Estimates, from a fitted model

# ML-estimated v_L [m/s]; ML-estimated thermal conductivity [W/(m K)]; ML-estimated atomic volume [Å³]; ML-estimated modulus of rigidity [GPa]
InS3Si | 4011 1.61 22.2 19.0
KLaNiO6W | 5520 2.45 12.60 64
GePrTe3 | 3003 0.63 31.6 17.7
Cs0.9Rb0.1GaS2 | 3181 1.15 29.6 11.0
LuRuSb | 4336 12.9 20.4 57
TiZrFe | 5053 12.7 16.96 34.7
CuH5Y | 5463 2.98 8.52 39.9
Cl3EuRb | 3306 1.08 32.9 10.5
Ta2CSe | 3978 18.4 15.21 58
O4VZn2 | 6411 2.50 11.04 50
CNb2 | 6876 37.6 13.89 111
Eu6ZnCd2Sb6 | 3316 0.88 30.6 25.1
MgNb2Ni2O8 | 6952 2.62 10.79 74
MnSe5 | 3017 1.42 25.5 13.3
As0.2P0.8 | 4701 11.0 20.0 23.4